{"compound": "osmium monoboride(11-21) surface", "space_group": "P-6m2", "method": "ML-r2SCAN meta-GGA", "surface energy σ [J m⁻²]": 3.51}
{"compound": "La2LuGa4AlO12", "space_group": "Ibca", "system": "(111) surface", "method": "ML-r2SCAN meta-GGA", "surface energy σ [J m⁻²]": 1.27}
{"compound": "BiSc4S2(011) surface", "space_group": "Cmcm", "method": "ML-r2SCAN meta-GGA", "surface energy σ [J m⁻²]": 0.95}
{"compound": "CoSrN2(110) surface", "space_group": "I-42d", "method": "ML-r²SCAN+rVV10", "surface energy σ [J m⁻²]": 1.00}
{"compound": "NiLiSi4(112) surface", "space_group": "Cmcm", "method": "ML-r2SCAN meta-GGA", "surface energy σ [J m⁻²]": 0.89}
{"compound": "tin monophosphide(111) surface", "space_group": "Fm-3m", "method": "ML-r2SCAN meta-GGA", "surface energy σ [J m⁻²]": 0.45}
{"compound": "BiScY2O(111) surface", "space_group": "P4/mmm", "method": "ML-r2SCAN meta-GGA", "surface energy σ [J m⁻²]": 0.71}
{"compound": "Zn3Pd2Eu(0001) surface", "space_group": "P6/mmm", "method": "ML-r2SCAN meta-GGA", "surface energy σ [J m⁻²]": 1.22}